{"compound": "As46Ge17Te37 glass", "method": "ML-r2SCAN+D3", "remark": "a learned potential made the glass", "ΔE_form [eV/atom]": 0.1}